These calculated values have been blurred a little, so none is exact.

What does approximate r2SCAN (VASP, on a learned potential's structure, cutoff ev: 450, mesh ang: 32) give for the average segregation energy per defect of the Cu Σ27(115) GB with interstitial O at site 2 and S substituting for Cu at the expanded site? about -0.56 eV.
For substitutional Se on Ge or Si sites at the Si₀.₅Ge₀.₅/Si(110) interface (1.19×10¹⁴ per cm²) (remark: the alloy is an ordered stand-in), the E_seg (relative to bulk Si₀.₅Ge₀.₅) expected from approximate hybrid DFT (HSE06) is 0.1 eV.
For the average segregation energy per defect for the S-doped Cu Σ5(210) GB (interstitial site 1 + loose-site substitution), the approximate HSE06 (Ansatz, on a learned potential's structure, coarse mesh) value is -1.19 eV.
With exchange and correlation described by approximate r2SCAN with HSE06 band edges, the p-SBH for the silicon(001)–platinum silicide interface, with In segregated at the interface (remark: this method failed its lab check) is 0.2 eV.
With exchange and correlation described by approximate hybrid DFT (HSE06), the Eb for neutral pair from neutral constituents (> 0 is attractive) for F_O–Na_Sn in alpha-tin(II) oxide (P4/nmm) is about 1.31 eV.
Q: What is the approximate hybrid DFT (HSE06) Eb for neutral pair from neutral constituents (> 0 is attractive) for N on Te's site next to N on Te's site in ZnTe (F-43m) (remark: a lower state of N_Te–N_Te(-1) may be missing)? A: about 0.0 eV.
Property: E_seg (relative to bulk Si₀.₇₅Ge₀.₂₅); system: an interstitial O atom at the Si₀.₇₅Ge₀.₂₅-on-Si(110) interface (0.6×10¹⁴ per cm²) (remark: the alloy is an ordered stand-in); approximate DFT (r2SCAN) value: -0.02 eV.
Going by approximate DFT (r2SCAN), the metastable transition level (+7/+8) above Ev for C_O–C_O in hafnium(IV) oxide (Pca2₁) (remark: the host may rearrange around C_O–C_O(+8); C_O–C_O(+8) may not be converged; a level of C_O–C_O may be missing) should be 1.25 eV.
In approximate DFT (r2SCAN), the E_form(vacancy) associated with vacancy-mediated vanadium diffusion on the Cu sublattice in copper is about 1.78 eV.
The hole barrier from the first layer into the second layer for the cadmium telluride/HgCdTe (Hg fraction 0.3125) interface, coherently strained to (110)-oriented CdTe, according to approximate HSE06 + spin-orbit coupling, is about -0.3 eV.
Checked the approximate hybrid DFT (HSE06) maximum saddle-point energy of jumps in which the solute moves for Cl migration by the vacancy mechanism in WSe2 (P63/mmc, bulk 2H, on Se's site, paired with a vacancy of Se, charge +1) and got about 2.7 eV.
In this work, the hole barrier from the bottom layer into the top layer for 1L-boron nitride/1L-tin monosulfide (remark: this method failed a lab check: barrier for holes) at the approximate r2SCAN+rVV10 with HSE06 band edges level is 2.06 eV.
Approximate r2SCAN+rVV10 with HSE06 band edges hole barrier from the film into the substrate for Ag₂BaSnSe₄(100) with a bismuth telluride (0001) overlayer: -0.4 eV.
Modelling a Si_Hf center in hafnon (hafnium(IV) silicate) (remark: the host may rearrange around Si_Hf(+2)) with approximate hybrid DFT (HSE06), one finds that the double donor level (+1/+2) above Ev is 0.27 eV.
